Surrogate-model predictions

Q: What does surrogate r2SCAN+rVV10 give for Mo (110) [Im$\bar{3}$m] on a Ta$_2$N (10$\bar{1}$0) [P$\bar{3}$1m] substrate?
A: The work per unit area to separate the interface into two free surfaces is 4.37 J m⁻².

Q: What does surrogate r2SCAN+rVV10 give for NiSb (10$\bar{1}$1) [P6$_3$/mmc] on a LaOS (111) [Cmce] substrate (remark: this method failed a lab check: work of separation)?
A: The work per unit area to separate the interface into two free surfaces is 1.23 J m⁻².

Task: estimate the surrogate r2SCAN+rVV10 result for HfGe$_2$ (001) [Cmcm] on a BaMg$_2$P$_2$ (0001) [P$\bar{3}$m1] substrate (remark: this method failed a lab check: work of separation).
Answer: work per unit area to separate the interface into two free surfaces 0.95 J m⁻²

Task: estimate the surrogate r2SCAN+rVV10 result for corundum-structured In$_2$O$_3$ (11$\bar{2}$0) with an Al (111) overlayer (remark: this method failed a lab check: a work of adhesion's change between two substrates).
Answer: reversible work per unit area to separate the interface into two free surfaces 1.91 J m⁻²

Task: estimate the surrogate r2SCAN+rVV10 result for Ac (111) [Fm$\bar{3}$m] on a Cr (110) [Im$\bar{3}$m] substrate.
Answer: work per unit area to separate the interface into two free surfaces 2.43 J m⁻²

Task: estimate the surrogate r2SCAN+rVV10 result for Ti$_2$GaC (0001) [P6$_3$/mmc] on a Ni$_2$Ge (100) [Pnma] substrate.
Answer: work per unit area to separate the interface into two free surfaces 4.15 J m⁻²

Q: What does surrogate r2SCAN+rVV10 give for Ta$_2$GaC (0001) [P6$_3$/mmc] on a Bi$_2$Te$_2$S (0001) [R$\bar{3}$m] substrate (remark: this method failed a lab check: work of separation)?
A: The work per unit area to separate the interface into two free surfaces is 2.24 J m⁻².

Task: estimate the surrogate r2SCAN+rVV10 result for P4/mcc NbTe4(100) on P63/mmc Zn(0001).
Answer: work per unit area to separate the interface into two free surfaces 0.52 J m⁻²

Task: estimate the surrogate r2SCAN+rVV10 result for P-3m1 Mg3Sb2(01-11) on P-6m2 InSe(0001).
Answer: work per unit area to separate the interface into two free surfaces 0.1 J m⁻²

Q: What does surrogate r2SCAN+rVV10 give for Cmce P(010) on I-42d SiO2(101)?
A: The work per unit area to separate the interface into two free surfaces is 0.95 J m⁻².

Q: What does surrogate r2SCAN+rVV10 give for Ca$_2$SiO$_4$ (010) [Pnma] on a HfS$_3$ (001) [P2$_1$/m] substrate?
A: The work per unit area to separate the interface into two free surfaces is 0.35 J m⁻².

Task: estimate the surrogate r2SCAN+rVV10 result for P-6m2 TaN(10-11) on P63mc CdSe(0001)A (remark: this method failed a lab check: work of separation).
Answer: work per unit area to separate the interface into two free surfaces 2.7 J m⁻²

Q: What does surrogate r2SCAN+rVV10 give for ReO$_3$ (110) with an AgMg (110) overlayer (remark: this method has passed no lab check, and failed one on pairs that react)?
A: The reversible work per unit area to separate the interface into two free surfaces is 1.57 J m⁻².

Q: What does surrogate r2SCAN+rVV10 give for Ru (10$\bar{1}$0) [P6$_3$/mmc] on a CdP$_2$ (100) [Pna2$_1$] substrate (remark: this method failed a lab check: work of separation)?
A: The work per unit area to separate the interface into two free surfaces is 2.58 J m⁻².

Q: What does surrogate r2SCAN+rVV10 give for LaPd$_3$ (100) [Pm$\bar{3}$m] on a PdCoO$_2$ (01$\bar{1}$2) [R$\bar{3}$m] substrate?
A: The work per unit area to separate the interface into two free surfaces is 2.65 J m⁻².

Q: What does surrogate r2SCAN+rVV10 give for SrMoO$_4$ (112) with a CoAl (110) overlayer (remark: this method failed a lab check: a work of adhesion's change between two substrates)?
A: The reversible work per unit area to separate the interface into two free surfaces is 0.87 J m⁻².